ML estimates for known or invented materials (not calculations):

When Sr6TeSe2S3 in C2/m is calculated with ML-r2SCAN meta-GGA, the r2SCAN band gap without spin-orbit coupling is 2.28 eV. When SrAgYF6 in P312 is calculated with ML-r2SCAN meta-GGA, the r2SCAN band gap without spin-orbit coupling is 3.54 eV. When Ba2NCl in R-3m is calculated with ML-r2SCAN meta-GGA, the r2SCAN band gap without spin-orbit coupling is 1.22 eV. We ran ML-r2SCAN meta-GGA on ordered AcLaSiSnSe3.5S3.5 in P-1 and found that its r2SCAN band gap without spin-orbit coupling is 1.92 eV. When Cs2CaSiSe4 in I-42m is calculated with ML-r2SCAN meta-GGA, the r2SCAN band gap without spin-orbit coupling is 3.06 eV. We ran ML-r2SCAN meta-GGA on MnOsO4N3H6 in Pmma and found that its r2SCAN band gap without spin-orbit coupling is 1.21 eV. When Na2Li8O5 in P2/m is calculated with ML-r2SCAN meta-GGA, the r2SCAN band gap without spin-orbit coupling is 4.42 eV. We ran ML-r2SCAN meta-GGA on K3BiZn2O6 in C2/m and found that its r2SCAN band gap without spin-orbit coupling is 1.86 eV. When Cs2As3 in Fmmm is calculated with ML-r2SCAN meta-GGA, the r2SCAN band gap without spin-orbit coupling is 0.69 eV. When KLiSeF6 in P312 is calculated with ML-r2SCAN meta-GGA, the r2SCAN band gap without spin-orbit coupling is 4.86 eV. When RaSb2N4 in Fd-3m is calculated with ML-r2SCAN meta-GGA, the r2SCAN band gap without spin-orbit coupling is 1.26 eV. We ran ML-r2SCAN meta-GGA on TlPoBr in P21/c and found that its r2SCAN band gap without spin-orbit coupling is 1.26 eV. When Eu3O4Br in Cmcm is calculated with ML-r2SCAN meta-GGA, the r2SCAN band gap without spin-orbit coupling is 0.51 eV. We ran ML-r2SCAN meta-GGA on SbOF3 in P42/mnm and found that its r2SCAN band gap without spin-orbit coupling is 2.89 eV. When AgMg2BS4 in R3m is calculated with ML-r2SCAN meta-GGA, the r2SCAN band gap without spin-orbit coupling is 2.11 eV. When Na3AsOS3 in Cmc21 is calculated with ML-r2SCAN meta-GGA, the r2SCAN band gap without spin-orbit coupling is 2.75 eV.